Surrogate-model predictions

monoclinic HfO2, Al at a Hf site next to a Mo atom occupying a Hf site
functional: estimated HSE06
energy lowering upon pairing, Al_Hf(-1) + Mo_Hf(0) → Al_Hf–Mo_Hf(-1): 0.08 eV